Estimates, from a fitted model

# ML-estimated thermal conductivity k [W/(m K)]; ML-estimated ΔH_f [eV/atom]; ML-estimated highest optical phonon frequency [cm^-1]
C3H3O3N2I, 1.91 -0.45 3577
Zn0.15Mg0.85SiN2Yb0.02O0.03, 12.2 -1.37 1010
HfSiS4, 2.72 -1.30 579
Cu0.96Pd0.04, 266 -0.02 264
sodium lanthanum iodide (NaLaI4), 0.59 -1.62 156
neodymium zirconium titanium oxide (Nd2Zr2TiO9), 1.48 -3.70 798
intermetallic CeMn2Al10 [Cmcm], 4.82 -0.29 409
magnesium germanium arsenide, 8.4 -0.34 313